ML-r2SCAN predicts that La8InAl2 in Immm, #71 has a reflectance at 550 nm of 66 %.
ML-r2SCAN gives La6RuIr5 in Immm a reflectance at 550 nm of 51 %.
ML-r2SCAN gives RuSGaAl in I4/mmm, #139 a reflectance at 550 nm of 41 %.
ML-r2SCAN gives NiPdCuGa in I-4m2, #119 a reflectance at 550 nm of 58 %.
ML-r2SCAN gives Sr5PdAl4 in P4/mmm, #123 a reflectance at 550 nm of 57 %.
ML-r2SCAN gives MgTaO3 in Pnma, #62 a reflectance at 550 nm of 26 %.
ML-r2SCAN gives Zr2Ti10Si3B11C2 in P63/mmc, #194 a reflectance at 550 nm of 51 %.
ML-r2SCAN gives RhIr4 in Im-3m, #229 a reflectance at 550 nm of 77 %.
ML-r2SCAN predicts that TiMn2NiSn2Ir2 in P-43m, #215 has a reflectance at 550 nm of 48 %.
ML-r2SCAN gives Dy2Pt3Ga5 in P-6m2, #187 a reflectance at 550 nm of 52 %.
ML-r2SCAN gives PuSc6Se3S2 in C2/m, #12 a reflectance at 550 nm of 44 %.
ML-r2SCAN gives Ta4Cr3Re2Ni8Au2 in Cc, #9 a reflectance at 550 nm of 57 %.